Values estimated by a neural network (not first-principles results):

1. Y5PbPd6 [Cmmm]: ML-r²SCAN imaginary part of the interband dielectric function at 1.25 eV 20
2. Y3Ni2Ga7 [R-3m]: ML-r²SCAN imaginary part of the interband dielectric function at 1.25 eV 22
3. SrMg8Ni4 [I4/mmm]: ML-r²SCAN imaginary part of the interband dielectric function at 1.25 eV 19
4. LaAu [Pm-3m]: ML-r²SCAN imaginary part of the interband dielectric function at 1.25 eV 20